{"formula": "lutetium niobate", "sg": "C2/c, monoclinic", "xc": "ML-GGA-PBEsol", "vibrational frequency with the highest IR intensity [cm-1]": 624}
{"formula": "In2K3RbBr6", "sg": "C2/m, monoclinic", "xc": "ML-r2SCAN+rVV10 and r2SCAN", "vibrational frequency with the highest IR intensity [cm-1]": 101}
{"formula": "Cu2CdGeSeS3", "sg": "Cm", "xc": "ML-r²SCAN", "vibrational frequency with the highest IR intensity [cm-1]": 341}
{"formula": "RaCoP2O8", "sg": "R-3, rhombohedral", "xc": "ML-r2SCAN+U and HSE06", "vibrational frequency with the highest IR intensity [cm-1]": 961}